> what's the room-temperature ML-estimated elastic constant C33 of CCl0.2O0.8?
32.4 GPa
Room-temperature ML-estimated elastic constant C33 of MgRu2Si2: 253 GPa